Estimated by a model fitted to DFT

crystal & space group & system & functional & association energy for F$_\text{Si}^{-1}$ + Cr$_\text{i}^{+1}$ → (F$_\text{Si}$–Cr$_\text{i}$)$^{0}$ (> 0 is attractive) [eV] \\
\hline
diamond cubic Si & Fd$\bar{3}$m & complex formed by substitutional F and Cr in an interstitial position & surrogate HSE06 & 1.99 \\